Machine-learning estimates, not calculations

| Formula | Symmetry | System | Method | Remark | Result |
|---|---|---|---|---|---|
| germanium | - | nearest-neighbour pair of S on the Ge sublattice and one Te atom in place of a host Ge atom | estimated HSE06 | - | reaction energy gain for S_Ge(0) + Te_Ge(+2) → S_Ge–Te_Ge(+2) 1.47 eV |
| hexagonal La2O3 | P-3m1 | Ag_La substitutional defect directly beside a single Zn atom replacing La | estimated HSE06 | - | binding energy, neutral complex from neutral partners 0.76 eV |
| α-quartz SiO2 | P3221 | Li at an interstitial site directly beside interstitial Cu | estimated HSE06 | - | energy lowering upon pairing, Cu_i(+2) + Li_i(+1) → Cu_i–Li_i(+3) -1.48 eV |
| zircon (ZrSiO4) | - | arsenic in place of one silicon atom paired with copper substituting for zirconium | ML-predicted HSE06 | shallow levels aren't counted | position of the -1/-2 level above the VBM 3.08 eV |
| 4H-SiC | P63mc | Be incorporated on the Si sublattice paired with a vanadium interstitial defect | estimated HSE | shallow levels aren't counted | (+/0) charge transition level above the VBM 1.4 eV |
| zinc-blende GaP | - | lithium replacing a gallium atom next to niobium substituting for gallium | surrogate HSE06 | shallow levels aren't counted | transition level below conduction band (-1/-2) 0.41 eV |
| bulk hexagonal BN | - | substitutional C on the B site directly beside an interstitial Cl atom | estimated HSE06 | - | energy released by the reaction C_B(0) + Cl_i(-1) → C_B–Cl_i(-1) 0.96 eV |
| InGaZnO4 | P2/m | P_O-F_i complex, an ordered alloy | ML-predicted HSE06 | - | binding energy (positive if they attract) (P_O(+5) + F_i(-1) → P_O–F_i(+4)) 2.72 eV |
| bulk 2H-WS2 | - | substitutional Se on the S site with a single W vacancy as its nearest neighbour | ML-HSE06 | - | binding energy, neutral complex from neutral partners 0.19 eV |
| monoclinic HfO2 | P21/c | Sr-on-Hf substitution directly beside one Na atom in place of a host Hf atom | estimated HSE06 | shallow levels aren't counted | E(-3/-5) − E_VBM 2.54 eV |
| c-Si | - | Ge on Si's site next to P on Si's site | ML-predicted HSE06 | - | fixed-charge binding energy (q = +1) -0.01 eV |
| beta-Si3N4 | P63/m | Fe on Si's site next to interstitial Si | ML-estimated HSE06 | shallow levels aren't counted | ε(-2/-4) above the valence band maximum 5.65 eV |
| zinc-blende InP | F-43m | P_i interstitial beside a Mn_In substitution | estimated HSE06 | - | binding energy (positive if they attract) (Mn_In(-1) + P_i(+1) → Mn_In–P_i(0)) 1.32 eV |
| zinc-blende GaSb | F-43m | complex of interstitial Mn and interstitial Ni | estimated HSE06 | - | binding energy of the neutral pair 0.23 eV |
| C | Fd-3m | interstitial O atom paired with an extra C atom between lattice sites at nearest-neighbour distance | ML-HSE06 | shallow levels aren't counted | ε(+1/0) − E_V 1.23 eV |
| anatase (TiO2) | - | La atom occupying a Ti site next to a N atom occupying an O site | ML-estimated HSE06 | - | neutral-state association energy 1.25 eV |
| HfZrO4 | Pc | substitutional C on the Hf sublattice next to substitutional Ta on the Hf sublattice, an ordered alloy | surrogate HSE06 | shallow levels aren't counted | energy of the -1/-3 transition above the valence band top 4.74 eV |
| TiN | Fm-3m | vacancy-assisted Si on N sites (with V_N), rock-salt | ML-estimated r2SCAN | - | migration barrier 4 eV |
| TiSi2 | Fddd | substitutional Al on the Si sublattice diffusing with a Si vacancy, C54 | estimated r2SCAN | - | migration barrier 1.05 eV |
| wurtzite GaN | - | substitutional Na on the Ga sublattice paired with a N_i interstitial | ML-estimated HSE06 | - | association energy for Na_Ga(0) + N_i(+1) → Na_Ga–N_i(+1) 2.88 eV |
| rutile SnO2 | P42/mnm | Ga substituting for Sn directly beside substitutional Si on the Sn site | surrogate HSE06 | - | Fermi-level-dependent binding energy at the valence band's top 0.28 eV |
| wurtzite AlN | - | nearest-neighbour configuration of K substituting for Al and the Ga-on-Al substitution | ML-predicted HSE06 | - | binding energy (positive if they attract) (Ga_Al(0) + K_Al(-2) → Ga_Al–K_Al(-2)) -0.02 eV |
| beta-Ga2O3 | - | nearest-neighbor pair of magnesium substituting for gallium and iodine replacing an oxygen atom | ML-HSE06 | - | energy gain upon I_O(+1) + Mg_Ga(0) → I_O–Mg_Ga(+1) 1.03 eV |
| wurtzite ZnO | - | single Co interstitial and Si substituting for Zn side by side | ML-HSE06 | - | stabilization energy of the pair in Si_Zn(+2) + Co_i(+1) → Si_Zn–Co_i(+3) -1.23 eV |